Surrogate-model predictions

Formula  Space group  Case  Functional  Result
zinc-blende gallium antimonide  -  substitutional strontium impurity at the gallium site neighboring a substitutional silicon impurity at the antimony site  ML-estimated HSE06  binding energy of the complex (positive means attraction) for Fermi level at the valence band maximum 0.17 eV
monoclinic IGZO (InGaZnO4)  P2/m  substitutional niobium impurity at the indium site neighboring a substitutional lithium impurity at the indium site, ordered alloy  surrogate HSE06  binding energy of the complex (positive means attraction) for neutral defects 5.83 eV
monoclinic hafnia  P21/c  substitutional tungsten impurity at the hafnium site neighboring a substitutional titanium impurity at the hafnium site  ML-HSE06  binding energy of the complex (positive means attraction) for Ti_Hf (q = 0) + W_Hf (q = 0) -> (Ti_Hf–W_Hf) (q = 0) 0.12 eV
bixbyite yttria  -  substitutional lanthanum impurity at the yttrium site neighboring a substitutional hafnium impurity at the yttrium site  estimated HSE06  binding energy of the complex (positive means attraction) for Fermi level in the middle of the gap 0.1 eV